Calculated results with some random noise added

| Formula | Symmetry | Case | Functional | Remark | Result |
|---|---|---|---|---|---|
| sapphire (Al2O3) | - | C on O's site next to Ca on Al's site | approximate HSE06 | - | -1/-2 ionization level above the VBM 4.13 eV |
| wurtzite GaN | - | V_Ga-F_i pair | approximate HSE06 | v_Ga–F_i(0) can rearrange into a lower defect; v_Ga–F_i can rearrange into a lower defect | ε(+1/0) above the valence band maximum 0.98 eV |
| MgO | Fm-3m | Ga on Mg's site next to a vacancy of O | approximate HSE06 | - | transition level for 0/-1 relative to the VBM 5.96 eV |
| cubic BN | - | Mg occupying one B site and a vacant B site on neighbouring sites | approximate HSE06 | Mg_B–v_B can rearrange into a lower defect | thermodynamic -2/-3 level above the valence band 2.85 eV |
| alpha-quartz SiO2 | P3221 | Zr_Si-Li_i complex | approximate HSE06 | - | (+1/0) level measured from the valence band maximum 5.76 eV |
| ZnTe | F-43m | Cl on Te's site next to a vacancy of Te | approximate HSE06 | the host may rearrange around Cl_Te–v_Te(+1) | transition level for +3/+1 relative to the VBM 0.41 eV |
| 4H-SiC | - | As_Si-F_C complex | approximate HSE06 | - | transition level for +2/+1 relative to the VBM 2.08 eV |
| cubic diamond (C) | - | B on C's site next to a vacancy of C | approximate HSE06 | - | transition level above valence band (-1/-2) 4.27 eV |
| monoclinic HfO2 | - | nearest-neighbour pair of one Sr atom in place of a host Hf atom and the Nb_Hf substitutional defect | approximate HSE06 | - | ε(-1/-2) referenced to the valence band edge 4.36 eV |
| rutile TiO2 | - | F on the O site beside Al substituting for Ti | approximate HSE06 | sensitive to the host's soft mode | +1/0 level, VBM-referenced 0.46 eV |